Estimated by a model fitted to DFT

Formula, Space group, Case, Functional, Result
monoclinic HfO2, -, chromium-tin pair (Cr_{i}–Sn_{Hf}), ML-HSE06, binding energy (positive if they attract) (Sn_Hf(-2) + Cr_i(-1) → Sn_Hf–Cr_i(-3)) 0.04 eV
4H-SiC, P63mc, Ge on Si's site next to interstitial Cr, ML-predicted HSE06, binding energy (positive if they attract) (Ge_Si(0) + Cr_i(0) → Ge_Si–Cr_i(0)) -0.01 eV
wurtzite GaN, -, cobalt-tungsten pair (Co_{i}–W_{Ga}), ML-estimated HSE06, binding energy (positive if they attract) (W_Ga(+2) + Co_i(+1) → W_Ga–Co_i(+3)) -0.87 eV
beta-Si3N4, P63/m, vanadium interstitial defect neighboring a magnesium-for-silicon substitution, surrogate HSE06, binding energy (positive if they attract) (Mg_Si(-2) + vanadium_i(+2) → Mg_Si–vanadium_i(0)) 3.04 eV